Machine-learning estimates for known or invented materials (not first-principles results).

With ML-DFT-r2SCAN, we obtain for the (2-1-12) LaGeSbO<sub>6</sub> surface (space group P312) a tensile surface stress averaged over directions of 1.06 N/m. With ML-r2SCAN+U, we obtain for the (011) TlU<sub>2</sub>O<sub>6</sub> surface (space group Imma) a tensile surface stress averaged over directions of 0.19 N/m. With ML-DFT-r2SCAN, we obtain for the (010) LaAlO<sub>3</sub> surface (space group Cmce) a tensile surface stress averaged over directions of 0.94 N/m. With ML-DFT-r2SCAN, we obtain for the (10-14) surface of Ba2CaPt7Zr2 (space group R-3m) a tensile surface stress averaged over directions of 1.64 N/m. With ML-DFT-r2SCAN, we obtain for the (101) surface of LuPd3S4 (space group P2) a tensile surface stress averaged over directions of 0.55 N/m. Calculations on the (10-1) surface of Ba2SiTe2S2 (space group P21/m) with ML-r2SCAN+rVV10 yield a tensile surface stress averaged over directions of 0.15 N/m. With ML-DFT-r2SCAN, we obtain for the (100) ZnS surface (space group F-43m) a tensile surface stress averaged over directions of -0.49 N/m. With ML-DFT-r2SCAN, we obtain for the (10-10) Ni<sub>2</sub>O surface (space group P-3m1) a tensile surface stress averaged over directions of 0.83 N/m. With ML-DFT-r2SCAN, we obtain for the (30-1) Hf<sub>8</sub>Sc<sub>7</sub>ZnSi<sub>9</sub> surface (space group P2) a tensile surface stress averaged over directions of 1.38 N/m. Calculations on the (10-14) surface of PrAlO3 (space group R-3c) with ML-DFT-r2SCAN yield a tensile surface stress averaged over directions of 1.70 N/m. With ML-DFT-r2SCAN, we obtain for the (10-1) surface of ONi4P16 (space group C2/c) a tensile surface stress averaged over directions of 0.83 N/m. Calculations on the (101) TbMo<sub>6</sub>IrS<sub>10</sub> surface (space group P4mm) with ML-DFT-r2SCAN yield a tensile surface stress averaged over directions of 0.27 N/m. Calculations on the (0001) MgPdTeO<sub>6</sub> surface (space group P-31c) with ML-DFT-r2SCAN yield a tensile surface stress averaged over directions of -2.23 N/m. Calculations on the (111) surface of SrSnO3 (space group Pm-3m) with ML-DFT-r2SCAN yield a tensile surface stress averaged over directions of 0.17 N/m. With ML-DFT-r2SCAN, we obtain for the (001) surface of Ba2TiO4 (space group I4/mmm) a tensile surface stress averaged over directions of 1.31 N/m. With ML-DFT-r2SCAN, we obtain for the (100) Ce<sub>3</sub>ZnS<sub>6</sub> surface (space group Cmc2<sub>1</sub>) a tensile surface stress averaged over directions of 0.37 N/m.